Surrogate-model predictions

| Formula | Functional | Remark | Result |
|---|---|---|---|
| CoAl(110) on ZrO2(111) (baddeleyite structure) | ML-predicted r2SCAN+rVV10 | this method failed a lab check: a work of adhesion's change between two substrates | work of separation (WoS) 1.28 J m⁻² |
| BAsO$_4$ (100) covered by CuBS$_2$ (110) | ML-predicted r2SCAN+rVV10 | - | work of interfacial separation 0.32 J m⁻² |
| NbAu$_2$ (11$\bar{2}$0) covered by Zr$_5$Si$_3$ (0001) | ML-predicted r2SCAN+rVV10 | - | work of interfacial separation 3.56 J m⁻² |
| Bi$_2$GeTe$_4$ (0001) covered by LaSeF (10$\bar{1}$2) | ML-predicted r2SCAN+rVV10 | - | work of interfacial separation 0.38 J m⁻² |
| CoAl (110) on Ca-terminated CaTiO$_3$ (010) (orthorhombic perovskite structure) | ML-predicted r2SCAN+rVV10 | this method failed a lab check: a work of adhesion's change between two substrates | work of separation (WoS) 0.94 J m⁻² |
| LaPt$_2$ (111) covered by FeAl$_3$Si$_2$ (110) | ML-predicted r2SCAN+rVV10 | - | work of interfacial separation 3.03 J m⁻² |
| K (110) on LiF (001) (rock salt structure) | ML-predicted r2SCAN+rVV10 | this method failed a lab check: a work of adhesion's change between two substrates | work of separation (WoS) 0.23 J m⁻² |
| TiSi$_2$ (001) (Cmcm) covered by Au (100) | ML-predicted r2SCAN+rVV10 | - | work of interfacial separation 2.65 J m⁻² |
| R-3m BaSiF6(10-10) on I-43d Sc4C3(100) | ML-predicted r2SCAN+rVV10 | - | work of interfacial separation 1.07 J m⁻² |
| bcc W (100) covered by FeB (001) | ML-predicted r2SCAN+rVV10 | - | work of interfacial separation 4.58 J m⁻² |
| Nb$_3$Sn (110) covered by InTe (100) | ML-predicted r2SCAN+rVV10 | - | work of interfacial separation 2.65 J m⁻² |
| WB (001) covered by Sc$_3$InN (111) | ML-predicted r2SCAN+rVV10 | - | work of interfacial separation 3.92 J m⁻² |
| TiN (001) on Sr$_2$TiO$_4$ (001) (K2NiF4 structure) | ML-predicted r2SCAN+rVV10 | this method failed a lab check: a work of adhesion's change between two substrates | work of separation (WoS) 0.93 J m⁻² |
| Ba$_2$Bi$_2$O$_5$ (10$\bar{1}$) covered by Na$_2$Te (111) | ML-predicted r2SCAN+rVV10 | - | work of interfacial separation 0.49 J m⁻² |
| RbCaF$_3$ (110) covered by PdSb$_2$ (100) | ML-predicted r2SCAN+rVV10 | this method failed a lab check: work of separation | work of interfacial separation 0.34 J m⁻² |
| TaSi$_2$ (0001) covered by CrSb (10$\bar{1}$0) | ML-predicted r2SCAN+rVV10 | - | work of interfacial separation 2.51 J m⁻² |